According to ML-r²SCAN+U+rVV10, Li8MnCo3Cl16 (R-3m, #166) has a mean electron effective mass of 20.9 electron masses.